Neural-network predictions for materials that may not exist (not calculations)

Ba1 Hg5 Sc2 Se9 (P2₁/c, No. 14) by ML-r²SCAN+rVV10 and r²SCAN => total integrated IR intensity 3879 km/mol
Ag1 Al4 Cu3 (Pmmn, No. 59) by ML-DFT (r2SCAN) => ε_1 at 633 nm -6.1